Machine-learning estimates, not calculations

We ran ML-r2SCAN+rVV10 on TiRe(100) on an Al(100) substrate and found that its work of separation is 5.21 J/m².
When Ho(0001) on a Mg3Nb6O11(0001) substrate is calculated with ML-r2SCAN+rVV10 (remark: this method failed a lab check: work of separation), the work of separation is 2.6 J/m².
We ran ML-r2SCAN+rVV10 on Ga(010) in contact with HfO2(210) (polar orthorhombic hafnia type) (remark: this method failed a lab check: a work of adhesion's change between two substrates) and found that its work of separation is 0.93 J/m².
We ran ML-r2SCAN+rVV10 on Fm-3m Ca(111) on P6/mmm HfB2(10-11) and found that its work of separation is 2.02 J/m².